Properties predicted by machine learning for known or invented materials (not simulated directly).

Within ML-r2SCAN+rVV10, La2FePd3As4(100) surface [P-4m2, No. 115] is found to have a surface energy γ of 1.11 J m-2.
Within ML-r2SCAN+rVV10, the (10-11) surface of SiTaF6 [R-3] is found to have a surface energy γ of 0.43 J m-2.
The (321) surface of V5Si2P [I4/mcm] was studied in ML-r²SCAN, where its surface energy γ equals 2.53 J m-2.
Ti3NiO(130) surface [Cmcm, No. 63] was studied in ML-r²SCAN, where its surface energy γ equals 1.87 J m-2.
Within ML-r²SCAN, LiY2GaO(100) surface [P4/mmm, No. 123] is found to have a surface energy γ of 1.26 J m-2.
The (101) surface of MgTi4Zn3H12N4O12 [Pna21] was studied in ML-r2SCAN+rVV10, where its surface energy γ equals 0.73 J m-2.
Within ML-r²SCAN, EuTa2S6(100) surface [P21/c, No. 14] is found to have a surface energy γ of 0.28 J m-2.
The (100) surface of Cu9Ga2Ge [P4/mmm] was studied in ML-r²SCAN, where its surface energy γ equals 1.41 J m-2.
The (221) surface of Y8GaAl7O24 [Pm-3m] was studied in ML-r²SCAN, where its surface energy γ equals 1.76 J m-2.
Within ML-r²SCAN, CaB2C2(301) surface [I4/mcm, No. 140] is found to have a surface energy γ of 1.58 J m-2.
Within ML-r²SCAN, LaAgHf2N4(01-11) surface [P-3m1, No. 164] is found to have a surface energy γ of 1.06 J m-2.
Ca2Mg12F7(10-11) surface [P-6, No. 174] was studied in ML-r²SCAN, where its surface energy γ equals 0.57 J m-2.